A fitted model's guesses for possibly hypothetical materials:

Compound & Symmetry & Method & Least unscreened plasma energy over polarisations [eV] \\
\hline
Ca4MgW2Cu & P4/mmm & ML-r2SCAN & 2.43 \\